Neural-network predictions for known or invented materials (not simulated directly):

Calculations on trigonal MnZrCl₆ (#163) with ML-r²SCAN+U+rVV10 shifted to the HSE06 gap yield a birefringence at long wavelengths of 0.041. Calculations on tetragonal PdCu₂Ga (#119) with ML-r²SCAN yield an interband ε2 (1.25 eV) of 13.2. With ML-r²SCAN, we obtain for tetragonal ScHf₂Ni₃ (#123) a daylight through a 10 nm film of 41.4 %. Calculations on Y2TiGa2Ni6Ge2Ir (Cmm2) with ML-r²SCAN yield an interband ε2 (1.25 eV) of 27.8.